Nominal ML-estimated lattice constant c of Ga5CoNd (space group No. 123): 0.613 nm